These calculated values have been blurred a little, so none is exact

monoclinic HfO2, Li interstitial defect paired with S on the O site | approximate HSE06 hybrid DFT (remark: some electrons of S_O–Li_i(0) may be the host's own; a level of S_O–Li_i may be missing) | binding energy (positive if they attract) (S_O(0) + Li_i(0) → S_O–Li_i(0)): 0.48 eV
β-Ga2O3, O vacancy paired with Al on the Ga site | approximate HSE06 hybrid DFT | binding energy (positive if they attract) (Al_Ga(0) + v_O(0) → Al_Ga–v_O(0)): -0.12 eV